Learned estimates of DFT results for real and hypothetical materials (not calculations).

When Bi$_{3}$Ca on top of a-HfO$_{2}$ is calculated with ML-DFT (r2SCAN) (remark: a learned potential made the glass), the work of adhesion W$_{ad}$ for rigid separation is 1.52 J m-2.
When a P6$_{3}$/mmc NiAs(10$\bar{1}$0)/R3c BiAlO$_{3}$(11$\bar{2}$0) junction is calculated with ML-r2SCAN+rVV10 (remark: this method failed a lab check), the W$_{sep}$ is 0.94 J m-2.